Properties predicted by machine learning for known or invented materials (not first-principles results)

Compound	Symmetry	Theory	Remark	Result
Ag3OsBr8	C222	ML-r²SCAN+rVV10	-	plasma frequency 1.15 eV
Al0.25Ga0.75As0.4375P0.5625/SiGe (Ge fraction 0.90625) heterojunction, pseudomorphic on GaAs(001)	-	ML-HSE06 + SOC	this method failed a lab check	hole barrier from the first layer into the second -0.83 eV
a-BOxNy (N/(N+O) = 0.65)	-	ML-DFT (r2SCAN)	a learned potential made the glass	static dielectric constant 5.22
In0.1875Al0.8125As0.5625P0.4375/AlAsP (P fraction 0.625) heterojunction, pseudomorphic on Al0.6875Ga0.3125P(001)	-	ML-HSE06 + SOC	this method failed a lab check	hole barrier from the first layer into the second 0.32 eV
VZrAmEuO6	Cm	ML-r²SCAN+U	without LO-TO splitting	highest zone-center phonon frequency 663 cm⁻¹
Y2Mg5	C2/m	ML-DFT (r2SCAN)	-	shear modulus 21.0 GPa
GaN0.5Sb0.5/In0.4375Al0.5625P0.625Sb0.375 on InP(001)	-	ML-HSE06 + SOC	this method failed a lab check	hole barrier from the first layer into the second 0.31 eV
AlGaAs (Al fraction 0.625)/GaAs heterojunction, pseudomorphic on InP(001)	-	ML-HSE06 + SOC	this method failed a lab check	electron barrier from the first layer into the second -0.49 eV